{"compound": "Ti-Pd-Cu compound TiPd8Cu2", "space_group": "C2/m", "method": "ML-r2SCAN", "bulk modulus K [GPa]": 182}
{"compound": "Y-Tl-Al compound Y5Tl2Al2", "space_group": "Cmce", "method": "ML-r2SCAN+rVV10", "bulk modulus K [GPa]": 60}
{"compound": "Sc8CN3", "space_group": "C2/m", "method": "ML-r2SCAN+rVV10", "bulk modulus K [GPa]": 104}
{"compound": "Ba-Ga-Al compound Ba2Ga7Al", "space_group": "P-4m2", "method": "ML-r2SCAN", "bulk modulus K [GPa]": 54}